crystal  symmetry  case  theory  remark  result
YCoAl3  Pnma  -  ML-DFT-r2SCAN  -  interband ε2 (5 eV) 9.4
Ca2RhTi3Sb4  P-4m2  -  ML-DFT-r2SCAN  -  cohesive energy with spin-orbit coupling 4.09 eV/atom
C$_{18}$H$_{16}$Ge  C2/c, no. 15  C vacancy  ML-DFT-HSE06  further charges may be stable  transition level below conduction band (+1/0) 4.09 eV
Ta$_{2}$Se (001)/Nb$_{4}$AlC$_{3}$ (0001)  -  -  ML-r2SCAN+rVV10  -  contact potential -0.78 eV
EuSiNi$_{9}$Sn$_{3}$Rh  Cm, no. 8  -  ML-DFT-r2SCAN  -  resistivity times mean free path along worst axis 27.5 ×10⁻¹⁶ Ω m²
Ti2CuAu  P4/mmm  -  ML-DFT-r2SCAN  -  states at Fermi level 0.70 per eV per atom
Sr$_{3}$Co$_{7}$Pd$_{2}$  R$\bar{3}$m, no. 166  -  ML-DFT-r2SCAN  -  resistivity times mean free path along best axis 19.4 ×10⁻¹⁶ Ω m²
CaFeO$_{2}$F  C2/m, no. 12  absolute temperature 300 K  ML-r2SCAN+U  -  frequency below which heat is carried (50%) 78.5 cm-1
Ba$_{7}$La$_{14}$Mn$_{7}$SiS$_{37}$  P2$_{1}$/c, no. 14  -  ML-r2SCAN and PBEsol+U  -  reflectance below the gap 0.197
CuScSnSe3  P21/m  -  ML-r2SCAN+rVV10 shifted to the HSE06 gap  -  onset of direct absorption at 10 per μm 2.41 eV
Pd$_{3}$Ga  Imm2, no. 44  -  ML-DFT-r2SCAN  -  interband ε2 (0.75 eV) 42.4
Sr$_{2}$GeSe$_{4}$ (010) contacted by CoPt (100)  -  -  ML-r2SCAN+rVV10 with HSE06 band edges  this method failed a lab check  hole barrier 1.90 eV
HgCd$_{2}$Se$_{2}$S  Cmc2$_{1}$, no. 36  substitutional I on the Se site  ML-DFT-HSE06  further charges may be stable  transition level below conduction band (+1/0) 0.02 eV
PdGa$_{5}$  I4/mcm, no. 140  -  ML-DFT-r2SCAN  -  colour CIELAB (L*) 87.9
strontium magnesium disilicate  P$\bar{4}$2$_{1}$m, no. 113  -  ML-r2SCAN shifted to the HSE06 gap  -  birefringence at 589 nm 0.0119
BaSr$_{7}$Zn$_{28}$Pd$_{4}$  P4$_{2}$nm, no. 102  -  ML-DFT-r2SCAN  -  least unscreened plasma energy over polarisations 2.71 eV
Ge$_{0.25}$Si$_{0.75}$/In$_{0.5}$Al$_{0.375}$Ga$_{0.125}$As interface grown on Si$_{0.72}$Ge$_{0.28}$(001)  -  -  ML-HSE06 + SOC  -  predicted first layer's gap 1.04 eV
Li$_{2}$MnVF$_{6}$  R3, no. 146  -  ML-r2SCAN+U  -  largest spin moment within a sphere 4.22 μB
Ba$_{4}$SrSn$_{4}$Bi$_{4}$O$_{19}$  P$\bar{1}$, no. 2  -  ML-DFT-HSE06  -  electronic polarisability 60.0 Å³ per formula unit
ThCo$_{12}$  I$\bar{4}$m2, no. 119  -  ML-DFT-r2SCAN  -  formation energy with spin-orbit coupling -0.02 eV/atom
RbCoCrF$_{6}$  P$\bar{3}$1c, no. 163  -  ML-r2SCAN+U and HSE06  -  total infrared intensity 2080 km/mol
YPdZn  Cmcm, no. 63  -  ML-DFT-r2SCAN  -  volume 19.5 Å³/atom
SrNi$_{2}$F$_{6}$  P$\bar{3}$1m, no. 162  -  ML-DFT-r2SCAN  -  lead of parallel spins over the best other order 0 meV per magnetic atom
CaVAs$_{2}$O$_{8}$  P2$_{1}$/c, no. 14  absolute temperature 300 K  ML-r2SCAN+U  -  isochoric heat capacity 2.31 MJ/(m³ K)